Machine-learning estimates, not calculations

With ML-predicted r²SCAN+rVV10, we obtain for a VNi₃(112)/dihafnium silicide (101) junction a work per unit area to separate the interface into two free surfaces of 4.35 J m-2. With ML-predicted r²SCAN+rVV10, we obtain for a zirconium diboride (101̄1)/BaAg₂(112) junction a work per unit area to separate the interface into two free surfaces of 1.78 J m-2. Calculations on a ScRh₃(110)/AlB2-type yttrium disilicide (101̄0) junction with ML-predicted r²SCAN+rVV10 yield a work per unit area to separate the interface into two free surfaces of 4.48 J m-2. Calculations on a LiTl(100)/trimolybdenum silicide (100) junction with ML-predicted r²SCAN+rVV10 yield a work per unit area to separate the interface into two free surfaces of 2.45 J m-2. Calculations on a copper germanide (001)/thorium dioxide (110) junction with ML-predicted r²SCAN+rVV10 (remark: this method failed a lab check: work of separation) yield a work per unit area to separate the interface into two free surfaces of 0.82 J m-2. With ML-predicted r²SCAN+rVV10, we obtain for a hafnium(0001)/AgCd₂GaS₄(100) junction (remark: this method failed a lab check: work of separation) a work per unit area to separate the interface into two free surfaces of 2.86 J m-2. Calculations on Fd-3m HfW2(110) on Pnma GeSe(001) with ML-predicted r²SCAN+rVV10 (remark: this method failed a lab check: work of separation) yield a work per unit area to separate the interface into two free surfaces of 3.41 J m-2. With ML-predicted r²SCAN+rVV10, we obtain for a Nb₃B₄(001)/trigonal praseodymium(III) oxide (0001) junction (remark: this method failed a lab check: work of separation) a work per unit area to separate the interface into two free surfaces of 2.1 J m-2. With ML-predicted r²SCAN+rVV10, we obtain for a trititanium aluminide (101̄0)/ThNi₂(0001) junction a work per unit area to separate the interface into two free surfaces of 4.53 J m-2. With ML-predicted r²SCAN+rVV10, we obtain for a vanadium aluminum carbide (101̄0)/trivanadium silicide (111) junction a work per unit area to separate the interface into two free surfaces of 3.06 J m-2. Calculations on Pm-3m TiRe(100) on P4/mmm SrNb4O6(001) with ML-predicted r²SCAN+rVV10 yield a work per unit area to separate the interface into two free surfaces of 2.07 J m-2. With ML-predicted r²SCAN+rVV10, we obtain for a FeNi₃(100)/Nb₅Ge₃(110) junction a work per unit area to separate the interface into two free surfaces of 4.84 J m-2. Calculations on P-3m1 Co2AlSi2(0001) on P-6m2 LiPd(0001) with ML-predicted r²SCAN+rVV10 yield a work per unit area to separate the interface into two free surfaces of 3.1 J m-2. With ML-predicted r²SCAN+rVV10, we obtain for palladium(111) on Al-terminated 211 MAX-type Ti₂AlN(0001) (remark: this method has passed no lab check, and failed one on pairs that react) a reversible work per unit area to separate the interface into two free surfaces of 4.63 J m-2. Calculations on Pm-3m HoHg(110) on I222 Ag2BaSnS4(001) with ML-predicted r²SCAN+rVV10 (remark: this method failed a lab check: work of separation) yield a work per unit area to separate the interface into two free surfaces of 1.86 J m-2. Calculations on a NdHg(110)/tantalum carbide (100) junction with ML-predicted r²SCAN+rVV10 yield a work per unit area to separate the interface into two free surfaces of 1.95 J m-2. With ML-predicted r²SCAN+rVV10, we obtain for Cu₃Au(111) on anti-rutile-type dititanium nitride (101) (remark: this method has passed no lab check, and failed one on pairs that react) a reversible work per unit area to separate the interface into two free surfaces of 2.91 J m-2. Calculations on a tantalum diboride (0001)/HoMg(110) junction with ML-predicted r²SCAN+rVV10 yield a work per unit area to separate the interface into two free surfaces of 3.82 J m-2. Calculations on an yttrium monosilicide (001)/palladium monosilicide (101) junction with ML-predicted r²SCAN+rVV10 yield a work per unit area to separate the interface into two free surfaces of 2.08 J m-2. Calculations on a niobium disilicide (0001)/sodium bismuthate (0001) junction with ML-predicted r²SCAN+rVV10 (remark: this method failed a lab check: work of separation) yield a work per unit area to separate the interface into two free surfaces of 4.47 J m-2. With ML-predicted r²SCAN+rVV10, we obtain for a scandium diboride (112̄0)/zinc oxide (112̄0) junction (remark: this method failed a lab check: work of separation) a work per unit area to separate the interface into two free surfaces of 2.88 J m-2. Calculations on Pm-3n Nb3Au(100) on I4/mmm TiAl3(112) with ML-predicted r²SCAN+rVV10 yield a work per unit area to separate the interface into two free surfaces of 4.04 J m-2. With ML-predicted r²SCAN+rVV10, we obtain for a silver(111)/NbRu(101) junction a work per unit area to separate the interface into two free surfaces of 2.85 J m-2. Calculations on a tricalcium tungstate (010)/rubidium selenide (110) junction with ML-predicted r²SCAN+rVV10 yield a work per unit area to separate the interface into two free surfaces of 1.14 J m-2. Calculations on a molybdenum(100)/dysprosium oxytelluride (101) junction with ML-predicted r²SCAN+rVV10 (remark: this method failed a lab check: work of separation) yield a work per unit area to separate the interface into two free surfaces of 1.9 J m-2. With ML-predicted r²SCAN+rVV10, we obtain for P-6m2 WC(11-20) on Ibam SiSe2(100) (remark: this method failed a lab check: work of separation) a work per unit area to separate the interface into two free surfaces of 1.82 J m-2. With ML-predicted r²SCAN+rVV10, we obtain for a palladium monotelluride (101̄0)/titanium disilicide (010) (Fddd) junction a work per unit area to separate the interface into two free surfaces of 2.05 J m-2. Calculations on I4/mmm Y2BiO2(103) on Fm-3m VH2(111) with ML-predicted r²SCAN+rVV10 yield a work per unit area to separate the interface into two free surfaces of 1.18 J m-2. Calculations on a lead(111)/V₃B₄(112) junction with ML-predicted r²SCAN+rVV10 yield a work per unit area to separate the interface into two free surfaces of 1.88 J m-2. With ML-predicted r²SCAN+rVV10, we obtain for a Pd₂B(010)/niobium(110) junction a work per unit area to separate the interface into two free surfaces of 3.92 J m-2. Calculations on a platinum(111)/cobalt monoboride (001) junction with ML-predicted r²SCAN+rVV10 yield a work per unit area to separate the interface into two free surfaces of 4.47 J m-2. Calculations on Pbcn FeAl3Si2(110) on I4/mmm K2MgH4(001) with ML-predicted r²SCAN+rVV10 (remark: this method failed a lab check: work of separation) yield a work per unit area to separate the interface into two free surfaces of 0.68 J m-2.